# Values estimated by a neural network for possibly hypothetical materials (not first-principles results)

Compound, Space group, Method, Result
Sc₂RbCl₇, C2, ML-DFT-r2SCAN, upper limit of the phonon spectrum 392 cm-1
Zr₄Hf₂Se₃N₆, Fmm2, ML-DFT-r2SCAN, universal anisotropy index A^U 1.7
Ba₃La₃Si₄Ge₄Pt₈, Immm, ML-DFT-r2SCAN, unscreened Drude plasma energy 3.1 eV
PuTl₂Cl₆, Fm3̄m, ML-r2SCAN+U+rVV10 shifted to the HSE06 gap, threshold energy for direct absorption of 10 per micrometer 3.9 eV